Within ML-r2SCAN shifted to the HSE06 gap, CdHgSiO4 (Cmcm) is found to have a direct contribution to the absorption coefficient at 589 nm of 0.0 per μm. CuCa5Cl12 (C2/m) was studied in ML-r2SCAN+rVV10 shifted to the HSE06 gap, where its direct contribution to the absorption coefficient at 589 nm equals 0.0 per μm. Mn3(PO3)2 (Pnnm) was studied in ML-r2SCAN+U shifted to the HSE06 gap, where its direct contribution to the absorption coefficient at 589 nm equals 0.0 per μm. KPb2InBr6 (R3) was studied in ML-r2SCAN shifted to the HSE06 gap + SOC, where its direct contribution to the absorption coefficient at 589 nm equals 0.0 per μm. Within ML-r2SCAN shifted to the HSE06 gap, BiMo2PO9 (Pc) is found to have a direct contribution to the absorption coefficient at 589 nm of 0.8 per μm. Within ML-r2SCAN shifted to the HSE06 gap, Ho3CeCs3O8 (R-3m) is found to have a direct contribution to the absorption coefficient at 589 nm of 0.0 per μm. Sb5H5CdCl3As4 (P2_1/c) was studied in ML-r2SCAN+rVV10 shifted to the HSE06 gap, where its direct contribution to the absorption coefficient at 589 nm equals 3.1 per μm. Within ML-r2SCAN shifted to the HSE06 gap, rubidium hexafluoroplatinate(IV) (P-3m1) is found to have a direct contribution to the absorption coefficient at 589 nm of 0.0 per μm. Within ML-r2SCAN shifted to the HSE06 gap, CrMgLa3S7 (P6_3) is found to have a direct contribution to the absorption coefficient at 589 nm of 0.0 per μm. Ba3SFe2O8 (P-3m1) was studied in ML-r2SCAN+U shifted to the HSE06 gap, where its direct contribution to the absorption coefficient at 589 nm equals 0.0 per μm. TaSmNaCsO5 (I2_12_12_1) was studied in ML-r2SCAN shifted to the HSE06 gap, where its direct contribution to the absorption coefficient at 589 nm equals 0.0 per μm. Within ML-r2SCAN shifted to the HSE06 gap, NaLi3Se2O8 (P-3m1) is found to have a direct contribution to the absorption coefficient at 589 nm of 0.0 per μm. IrCaRb2O4 (P-1) was studied in ML-r2SCAN shifted to the HSE06 gap, where its direct contribution to the absorption coefficient at 589 nm equals 0.1 per μm. Within ML-r2SCAN+rVV10 shifted to the HSE06 gap, C3H10P10O2 (P-1) is found to have a direct contribution to the absorption coefficient at 589 nm of 0.0 per μm. MgRb2H4 (Pnma) was studied in ML-r2SCAN shifted to the HSE06 gap, where its direct contribution to the absorption coefficient at 589 nm equals 0.0 per μm. LuSeI (Pmmn) was studied in ML-r2SCAN+rVV10 shifted to the HSE06 gap, where its direct contribution to the absorption coefficient at 589 nm equals 0.0 per μm. Within ML-r2SCAN+rVV10 shifted to the HSE06 gap, TcCs2I2Br4 (C2/m) is found to have a direct contribution to the absorption coefficient at 589 nm of 0.0 per μm. UMgSr2S6 (P2_1/c) was studied in ML-r2SCAN+rVV10 shifted to the HSE06 gap, where its direct contribution to the absorption coefficient at 589 nm equals 0.0 per μm. Within ML-r2SCAN shifted to the HSE06 gap, Ga3AgFr2F12 (C2/c) is found to have a direct contribution to the absorption coefficient at 589 nm of 0.0 per μm. CdCuAgSiS4 (I-4) was studied in ML-r2SCAN shifted to the HSE06 gap, where its direct contribution to the absorption coefficient at 589 nm equals 0.3 per μm. La4Te3S3 (Cm) was studied in ML-r2SCAN+rVV10 shifted to the HSE06 gap, where its direct contribution to the absorption coefficient at 589 nm equals 1.0 per μm. Si6O25P5 (P1) was studied in ML-r2SCAN shifted to the HSE06 gap, where its direct contribution to the absorption coefficient at 589 nm equals 0.1 per μm. Li3AgV2(PO4)6 (P1) was studied in ML-r2SCAN+U shifted to the HSE06 gap, where its direct contribution to the absorption coefficient at 589 nm equals 2.0 per μm. Ta4UAmO12 (P1) was studied in ML-r2SCAN+U shifted to the HSE06 gap, where its direct contribution to the absorption coefficient at 589 nm equals 16.8 per μm.